Machine-learning estimates, not calculations

Calculations on a complex of substitutional Li on the Si sublattice and substitutional Zr on the Si sublattice in beta-Si3N4 with ML-estimated HSE06 yield a binding energy associated with Li_Si(-3) + Zr_Si(0) → Li_Si–Zr_Si(-3) of 0.44 eV.

With ML-estimated HSE06, we obtain for substitutional Sn on the Hf site directly beside Na at an interstitial site in monoclinic HfO2 [P21/c] a binding energy at E_F = the conduction band's bottom of 0.39 eV.

Calculations on a nearest-neighbor pair of an indium atom occupying a silicon site and iodine in place of one silicon atom in diamond cubic Si with estimated HSE06 yield a reaction energy gain for I_Si(+3) + In_Si(-1) → I_Si–In_Si(+2) of 1.81 eV.

Calculations on the 1NN complex of the Fe-on-Ga substitution with the Ni interstitial in β-Ga2O3 with estimated HSE06 yield a binding energy (positive if they attract) (Fe_Ga(0) + Ni_i(+2) → Fe_Ga–Ni_i(+2)) of 0.06 eV.

With ML-estimated HSE06, we obtain for the Mg_Hf-F_i complex in hafnon, HfSiO4 a neutral binding energy of 1.59 eV.

Calculations on a single In atom replacing Zr directly beside a single Nb atom replacing Zr in monoclinic ZrO2 with ML-predicted HSE06 yield an energy released by the reaction In_Zr(0) + Nb_Zr(+1) → In_Zr–Nb_Zr(+1) of 0.13 eV.

Calculations on an As_Ga substitution next to Ca replacing a Ga atom in wurtzite GaN [P63mc] with ML-estimated HSE06 yield a binding energy (positive if they attract) (between neutral defects) of 2.73 eV.

With ML-HSE06, we obtain for the nearest-neighbour pair of Zn on the In sublattice and a vacancy left by a missing In atom in c-In2O3 a binding energy associated with Zn_In(0) + v_In(+1) → Zn_In–v_In(+1) of 1.48 eV.

With estimated HSE06, we obtain for F on Te's site next to a vacancy of Te in zinc-blende CdTe [F-43m] a binding energy with the Fermi level at the conduction band's bottom of 0.48 eV.

Calculations on the Pt_C-Mn_i complex in 4H-SiC [P63mc] with surrogate HSE06 yield a Fermi-level-dependent binding energy at the conduction band's bottom of 1.42 eV.

With estimated HSE06, we obtain for substitutional Ti on the Ga sublattice paired with a H atom at an interstitial site in InGaZnO4 [P2/m] (an ordered alloy) a pair binding energy for a Fermi level at mid-gap of -0.25 eV.

Calculations on the nearest-neighbour configuration of Re occupying one Zr site and a single Li atom replacing Hf in HfZrO4 [Pc] (an ordered alloy) with ML-estimated HSE06 yield a pair binding energy at total charge -6 of -1.03 eV.